# Values estimated by a neural network (not simulated directly)

| Formula | Space group | Case | Functional | Mean in-plane tensile surface stress [N/m] |
|---|---|---|---|---|
| (101) BaCrN2 surface | P4/nmm, No. 129 | - | ML-r²SCAN | 0.79 |
| Dy2Cr2C3 | C2/m | (20-1) surface | ML-r²SCAN | 1.05 |
| Ta2C | Pbcn | (110) surface | ML-r²SCAN | 1.46 |
| ScZnCr | Pnma | (100) surface | ML-r²SCAN | 0.60 |
| Na3Ca2Zn2MoF14 | P-1 | (10-1) surface | ML-r²SCAN | 0.36 |
| Sr4In2S5 | R-3m | (11-20) surface | ML-r2SCAN+rVV10 | 0.32 |
| (0001) BaZrO3 surface | P63/mmc, No. 194 | - | ML-r²SCAN | 0.35 |
| (111) K2NaHoCu4F14 surface | C2/c, No. 15 | - | ML-r²SCAN | 0.42 |
| (103) LaGa2Al2 surface | I4/mmm, No. 139 | - | ML-r²SCAN | 1.88 |
| (10-12) Cs2RbCoN6O12 surface | P-31m, No. 162 | - | ML-r2SCAN+U | 0.10 |
| (130) SrV2O4 surface | C2221, No. 20 | - | ML-r2SCAN+U | 1.86 |
| (11-20) Zr3Al8Fe33 surface | R3m, No. 160 | - | ML-r²SCAN | 1.39 |
| (001) CaPrMgNbNi3 surface | P4/nmm, No. 129 | - | ML-r²SCAN | 0.83 |
| (310) TiV2S4 surface | C2/m, No. 12 | - | ML-r²SCAN | 0.77 |
| (110) RuOS surface | P213, No. 198 | - | ML-r²SCAN | 0.31 |
| Sr2Ru3Ir | P63/mmc | (0001) surface | ML-r²SCAN | 2.59 |
| (10-11) La6ZnIn2 surface | P-62m, No. 189 | - | ML-r²SCAN | 0.54 |
| Sc10Au3Se3 | P-43m | (210) surface | ML-r²SCAN | 0.87 |
| (100) Ba2Lu3Si2O8F5 surface | Pba2, No. 32 | - | ML-r²SCAN | 0.73 |
| (111) Ni3Ir3Cu2 surface | C2/m, No. 12 | - | ML-r²SCAN | 2.85 |
| (110) HoGe4Bi surface | F-43m, No. 216 | - | ML-r²SCAN | 0.94 |
| (111) Co3SnB surface | Pm-3m, No. 221 | - | ML-r²SCAN | 2.66 |
| CaAlCo6Cu2Ir | R-3m | (10-11) surface | ML-r²SCAN | 1.37 |
| V4BiN3O16 | C2/c | (112) surface | ML-r2SCAN+U | 0.29 |